Formula & Space group & Theory & Result \\
\hline
In6La5 & Immm & ML-r²SCAN & minimum plasma energy ħω_p 1.86 eV \\
TiV2Co2O & P1 & ML-r²SCAN & spin polarization of the density of states at the Fermi level 7 % \\